Estimates, from a fitted model

For each compound: ML-estimated bulk modulus [GPa]; ML-estimated melting point [K]
NAg4P4O6Br 42.1, 920
SnAsO2Br [I4/mmm] 33.8, 788
Zn2Ge3 70, 629
CrH2SeO5 44.7, 943
RuZrTlC 150, 1683
Mg3V [P63/mmc] 56, 1140
FeC0.7Si0.3 202, 1636